Properties predicted by machine learning for materials that may not exist

[ML-r²SCAN] CuGaAl2S5 in C2, (110) surface: ionization energy = 5.82 eV
[ML-r2SCAN+U+rVV10] CaNi2C3N6 in C2/m, (100) surface: ionization energy = 5.35 eV
[ML-r²SCAN] hexagonal aluminum monophosphide (AlP) in No. 186, (10-10) face: ionization energy = 5.92 eV
[ML-r²SCAN] hexagonal VOsBa3NaO9 (10-10) surface in No. 186: ionization energy = 2.83 eV